These calculated values have been blurred a little, so none is exact.

The approximate DFT (r2SCAN) data give the binding energy ((N_O-Zn_Ga)[3+] from N_O[4+] + Zn_Ga[1-], isolated defects minus complex) for a N_O-Zn_Ga pair in β-Ga2O3 as 1.42 eV.
In the approximate DFT (r2SCAN) description of Cu migration by the interstitial mechanism in HfSiO4 (I41/amd, zircon-type, charge +2, unpaired electrons: 1), the barrier to migration in the [0 0 1] direction is 0.46 eV.
When S_P at the In0.5Al0.5P/In0.5Ga0.5P(001) interface (1.55×10¹⁴ per cm²) is treated with approximate DFT (r2SCAN), the site energy when replacing phosphorus in the interior of In0.5Al0.5P, with the main interface site taken as zero is -0.04 eV.
As for a V_O-V_Zr pair in HfZrO4 (Pc, an ordered alloy) (remark: the host may rearrange around v_O–v_Zr(0); v_Zr can rearrange into a lower defect), the binding energy ((V_O-V_Zr)[0] from V_O[2+] + V_Zr[2-], isolated defects minus complex) with approximate DFT (r2SCAN) comes out at about 2.5 eV.
As for the Ti(Pb) alloy at 600 K, the free energy change per solute atom on segregation from the bulk to grain boundaries with approximate DFT (r2SCAN) comes out at about -0.13 eV.
Density functional theory with approximate r2SCAN+rVV10 with HSE06 band edges puts the hole barrier from PtSSe into WSSe for WSSe on PtSSe (remark: this method failed a lab check: barrier for holes) at -0.84 eV.
Q: What is the approximate DFT (r2SCAN) site energy inside Si0.5Ge0.5 with respect to that inside Si for Ga in place of Ge or Si at the interface of Si0.5Ge0.5 on Si(110) (1.19×10¹⁴ per cm²) (remark: the alloy is an ordered stand-in)? A: about -0.32 eV.
The approximate r2SCAN+rVV10 with HSE06 band edges hole barrier from BAs into GaF3 for BAs(110) (F-43m) on a GaF3(01-12) (R-3c) substrate is 5.42 eV.
In this work, the (1-/3-) defect level below the bottom of the conduction band for a Sn_Hf-H_i pair in monoclinic HfO2 (P2_1/c) at the approximate hybrid DFT (HSE06) level is 0.16 eV.
Note on an In_Sn-N_O pair in cassiterite (SnO2): binding energy (Fermi level in the middle of the gap, isolated defects minus complex) with approximate hybrid DFT (HSE06) is about 0.18 eV.
The binding energy ((In_Ga-V_Ga)[2-] from In_Ga[0] + V_Ga[2-], isolated defects minus complex) that approximate DFT (r2SCAN) assigns to an In_Ga-V_Ga pair in beta-Ga2O3 (C2/m) (remark: In_Ga–v_Ga can rearrange into a lower defect; the host may rearrange around v_Ga(-2); v_Ga can rearrange into a lower defect) is 0.1 eV.
Estimated metastable (1-/2-) defect level above the top of the valence band for a Sn_Hf-H_i pair in monoclinic HfO2 (P2_1/c) (approximate DFT (r2SCAN)): about 4.2 eV.
